# Estimates from a network trained on simulations for possibly hypothetical materials (not first-principles results)

According to ML-r2SCAN+rVV10, a film of cubic rubidium fluoride (100) on tetragonal AlInP2 (112) [zincblende (110)], lattice match 2 (remark: this method failed a lab check) has a work of separation of 0.34 J m-2.
At the ML-evGW0 level, MnAlBO5 [P-1] shows a predicted band gap Eg of 3.65 eV.
According to ML-r2SCAN meta-GGA, ZnCoAgIr4Rh [R-3m] has a bulk modulus B of 250 GPa.
According to ML-r2SCAN meta-GGA, Al2Ge2H24C22O15 [C2/m] has a bulk modulus B of 21.6 GPa.